Surrogate-model predictions

1. 4H-silicon carbide, Co interstitial defect adjacent to a vanadium interstitial defect: estimated HSE06 hybrid DFT binding energy (positive if they attract) (Co_i(+1) + vanadium_i(+1) → Co_i–vanadium_i(+2)) 0.44 eV